β-Al0.75In0.5Ga0.75O3/β-Ga2O3 on β-Al0.5Ga1.5O3(−201) by an ML model of a dielectric-dependent hybrid with spin–orbit coupling (remark: this method failed a lab check) => hole barrier from the first layer into the second 0.34 eV